Surrogate-model predictions (not simulated directly).

compound	symmetry	case	functional	specific surface energy [J m-2]
ZnFe2(SO3)4	Pc	(010) face	ML-r²SCAN+U	0.47
Cu4Ta2O9	P-3c1	(10-12) surface	ML-r²SCAN+U	0.89
Hf4Zr3N	C2	(110) face	ML-PBEsol	2.04
CaMg2Ga2N4	Cm	(40-1) face	ML-r2SCAN	1.45